Output of a DFT surrogate for real and hypothetical materials

## a-SiO2–Al2O3–Ta2O5 (91.3 mol% SiO2, 6.5 mol% Al2O3, 2.2 mol% Ta2O5)
an ML model of a learned potential results
density: 2.42 g/cm³

## a-Si0.63Mg0.37O1.63
an ML model of a learned potential results
density: 2.46 g/cm³

## amorphous silicon yttrium tantalum oxynitride (Si0.59Y0.35Ta0.06O1.193N0.441)
an ML model of a learned potential results
density: 4.01 g/cm³

## a-Si0.53Mg0.34Sc0.13O1.59
an ML model of a learned potential results
density: 2.68 g/cm³

## a-Te0.53Sb0.26Se0.13Si0.08
an ML model of a learned potential results
density: 5.36 g/cm³

## amorphous Si30Se58Te12
an ML model of a learned potential results
density: 3.31 g/cm³

## a-Al5Ge12As14Se69 (at.%)
an ML model of a learned potential results
density: 4.02 g/cm³

## a-Al0.43Y0.37Sr0.2O1.4
an ML model of a learned potential results
density: 4.11 g/cm³

## a-Si0.54Y0.3Mg0.09La0.07O1.72
an ML model of a learned potential results
density: 3.62 g/cm³

## amorphous silicon lanthanum oxynitride (Si0.72La0.28O1.724N0.091)
an ML model of a learned potential results
density: 3.51 g/cm³

## a-Si0.52Ta0.33Sr0.15O2.02
an ML model of a learned potential results
density: 4.37 g/cm³

## amorphous aluminum silicon titanium oxynitride (Al0.63Si0.29Ti0.08O0.878N0.538)
an ML model of a learned potential results
density: 2.96 g/cm³

## a-S0.74Sb0.14Si0.12
an ML model of a learned potential results
density: 2.58 g/cm³

## a-As0.58S0.42
an ML model of a learned potential results
density: 3.42 g/cm³

## amorphous Sr53Si30Mg17 oxide
an ML model of a learned potential results
density: 3.79 g/cm³

## amorphous Ge63Si8S29
an ML model of a learned potential results
density: 3.90 g/cm³

## amorphous Si84Sr16 oxide
an ML model of a learned potential results
density: 2.58 g/cm³

## a-S-As (20 at.% As, balance S)
an ML model of a learned potential results
density: 2.45 g/cm³

## a-Si0.48Mg0.37Ta0.1La0.05O1.66
an ML model of a learned potential results
density: 3.47 g/cm³

## amorphous titanium gallium oxynitride (Ti0.68Ga0.32O1.338N0.335)
an ML model of a learned potential results
density: 4.52 g/cm³

## amorphous Sc54Si46 oxide
an ML model of a learned potential results
density: 3.06 g/cm³

## a-Te0.64As0.28Si0.08
an ML model of a learned potential results
density: 5.20 g/cm³

## a-Mg0.4Si0.32Sc0.15Ti0.13O1.52
an ML model of a learned potential results
density: 3.03 g/cm³

## a-Te0.41Ge0.31Se0.2Si0.08
an ML model of a learned potential results
density: 4.74 g/cm³